A fitted model's guesses (not simulated directly):

We ran ML-r2SCAN with HSE06 band edges on NiAs2 on 4H-SiC (0001) (remark: this method failed a lab check) and found that its n-SBH is 1.21 eV.
We ran ML-r2SCAN with HSE06 band edges on HfGe2 on SiGe (001) (remark: this method failed a lab check) and found that its n-SBH is 0.62 eV.
We ran ML-r2SCAN with HSE06 band edges on LaC2 on InAlP2 (001) (remark: this method failed a lab check) and found that its n-SBH is 0.80 eV.
We ran ML-r2SCAN with HSE06 band edges on ZrSi2 on AlN (0001) (remark: this method failed a lab check) and found that its n-SBH is 2.48 eV.
When Y3Ge5 on GaN (0001) is calculated with ML-r2SCAN with HSE06 band edges (remark: this method failed a lab check), the n-SBH is 1.02 eV.
When Pt7Cu on Si (001), with interfacial Te is calculated with ML-r2SCAN with HSE06 band edges (remark: this method failed a lab check), the n-SBH is 0.49 eV.
When ReB2 on GaN (000-1) is calculated with ML-r2SCAN with HSE06 band edges (remark: this method failed a lab check), the n-SBH is 0.82 eV.
We ran ML-r2SCAN with HSE06 band edges on YSe on Si (110) (remark: this method failed a lab check) and found that its n-SBH is 0.71 eV.